{"compound": "Al1 Sr1 Y1", "space_group": "P6̄2m", "method": "ML-r²SCAN", "remark": "without LO-TO splitting", "maximum zone-center phonon frequency (no LO-TO splitting) [1/cm]": 224}
{"compound": "Ge1 In1 P1 Si1", "space_group": "Pmn2₁", "method": "ML-r2SCAN+rVV10", "predicted electronic band gap [eV]": 1.05}
{"compound": "Si(111)–W₅Si₃ interface, with O segregated at the interface", "method": "ML-r2SCAN with HSE06 band edges", "remark": "this method failed a lab check", "n-type Schottky barrier [eV]": 0.52}
{"compound": "Ga2 In1 Sm2", "space_group": "P4/mbm", "method": "ML-r²SCAN", "ωp [eV]": 3.27}
{"compound": "In(101)/anti-anatase-type Mo₂N(101) stack", "method": "ML-r2SCAN+rVV10", "remark": "this method failed a lab check", "work of separation W_sep [J/m²]": 2.10}
{"compound": "B4 Bi2 O10 Zn1", "space_group": "I4̄", "system": "O diffusion via vacancies, ion charge: -2, path: the easiest", "method": "ML-r2SCAN on a learned potential's paths", "barrier height for migration [eV]": 0.90}
{"compound": "ordered Hf₀.₂₅Zr₀.₇₅C", "space_group": "Cmmm", "method": "ML-r²SCAN", "enthalpy of formation [eV per atom]": -1.03}
{"compound": "P21/m MoTe2(001) on R3m InGaZnO4(11-20)", "method": "ML-r2SCAN+rVV10", "remark": "this method failed a lab check", "work of separation W_sep [J/m²]": 0.45}
{"compound": "Ba3 Na1 S6 Ta1", "space_group": "R3̄c", "system": "point defect Hᵢ", "method": "ML-DD-RSH-CAM", "remark": "further charges may be stable", "(1+/0) charge transition level above the VBM [eV]": 2.24}
{"compound": "Pd(111) on SrO-ended SrTiO3(001) (cubic perovskite structure)", "method": "ML-r2SCAN+rVV10 with HSE06 band edges", "n-type Schottky barrier [eV]": 1.75}
{"compound": "Ba1 La1 O6 Pu1", "space_group": "P3̄1c", "method": "ML-r2SCAN+U", "hole effective mass mh* [m0]": 3.9}
{"compound": "Ge4 P1 Sb1 Te4", "space_group": "I4/m", "system": "(0 0 1) surface", "method": "ML-r²SCAN", "ionization potential (IP) [eV]": 4.50}